Calculated results with some random noise added

alpha-Al2O3 (R-3c), F on O's site next to Y on Al's site / approximate HSE06 hybrid DFT / (+/-) level relative to the valence band maximum: 7.29 eV